Estimated by a model fitted to DFT

We ran surrogate HSE06 on a B_Si substitution paired with F substituting for C in 4H-SiC (remark: shallow levels aren't counted) and found that its transition level above valence band (+2/+1) is 1.81 eV.
When diffusing S interstitials with charge +2 in tetragonal ZrO2 is calculated with estimated HSE06, the activation energy for migration is 1.48 eV.